A fitted model's guesses (not calculations).

| Crystal | Space group | Method | Predicted band gap [eV] |
|---|---|---|---|
| Cd1 Cs1 K1 O2 | No. 1 | ML-GW (G0W0 from r2SCAN) | 3.39 |